| formula | space group | theory | bulk modulus [GPa] |
|---|---|---|---|
| MoNaTeS | P-1 | ML-r2SCAN+rVV10 | 63 |
| AlPoCl | Pnnm | ML-r2SCAN+rVV10 | 19 |
| Se3H8CaNO7P | P21 | ML-r2SCAN+rVV10 | 31 |
| CaPtB4 | Pbam | ML-r2SCAN | 190 |
| Pd4HgZn2Bi | I4/mmm | ML-r2SCAN | 120 |
| Rh6GaPa4Se11 | Pmmm | ML-r2SCAN | 105 |
| CdBGeAs3 | Cm | ML-r2SCAN+rVV10 | 77 |
| Sc3InGa2 | P4/mmm | ML-r2SCAN | 79 |